Predictions of a model fitted to DFT for possibly hypothetical materials (not calculations):

Task: estimate the ML-r2SCAN+rVV10 result for Mg (101̄0) on YZn (100).
Answer: contact potential difference Φ(film) − Φ(substrate) -0.45 eV

Q: What does ML-r2SCAN+rVV10 give for Fm-3m TiN(100) on P4/mmm MnPd(001)?
A: The contact potential difference Φ(film) − Φ(substrate) is -1.59 eV.

Task: estimate the ML-r2SCAN+rVV10 result for HfIr₃ (100) on ZrRh₃ (100).
Answer: contact potential difference Φ(film) − Φ(substrate) 0.32 eV

Task: estimate the ML-r2SCAN+rVV10 result for VP (101̄0) on TaC (100).
Answer: contact potential difference Φ(film) − Φ(substrate) 1.27 eV

Task: estimate the ML-r2SCAN+rVV10 result for C2/m NbSb2(001) on Fm-3m CoSi2(111).
Answer: contact potential difference Φ(film) − Φ(substrate) -1.59 eV

Q: What does ML-r2SCAN+rVV10 give for TaN (112̄0) (P6̄m2) on Co₂MnGe (110)?
A: The contact potential difference Φ(film) − Φ(substrate) is -0.04 eV.

Q: What does ML-r2SCAN+rVV10 give for Fm-3m LaMg3(110) on Pm-3m PrB6(111)?
A: The contact potential difference Φ(film) − Φ(substrate) is -0.44 eV.

Q: What does ML-r2SCAN+rVV10 give for VP (101̄0) on Tm (0001)?
A: The contact potential difference Φ(film) − Φ(substrate) is 1.48 eV.

Task: estimate the ML-r2SCAN+rVV10 result for I41md NbP(001) on Pnma TiSi(110).
Answer: contact potential difference Φ(film) − Φ(substrate) 0.04 eV

Task: estimate the ML-r2SCAN+rVV10 result for Y₂C (0001) on Ni₃P (100), fit 4.
Answer: contact potential difference Φ(film) − Φ(substrate) -0.82 eV

Task: estimate the ML-r2SCAN+rVV10 result for TiAl (101) on tetragonal MoO₂ (100), fit 2.
Answer: contact potential difference Φ(film) − Φ(substrate) -1.78 eV

Q: What does ML-r2SCAN+rVV10 give for hexagonal La (0001) on TbHg (110)?
A: The contact potential difference Φ(film) − Φ(substrate) is -0.35 eV.

Task: estimate the ML-r2SCAN+rVV10 result for LaMg (100) on WSi₂ (001).
Answer: contact potential difference Φ(film) − Φ(substrate) -2.23 eV

Q: What does ML-r2SCAN+rVV10 give for Sr (0001) on Ni₃Sn₄ (100)?
A: The contact potential difference Φ(film) − Φ(substrate) is -1.57 eV.

Task: estimate the ML-r2SCAN+rVV10 result for NbIr₃ (110) on ZrTe₃ (001).
Answer: contact potential difference Φ(film) − Φ(substrate) -0.30 eV

Q: What does ML-r2SCAN+rVV10 give for Cmcm YSi(010) on Cmcm SrSn(010)?
A: The contact potential difference Φ(film) − Φ(substrate) is 0.41 eV.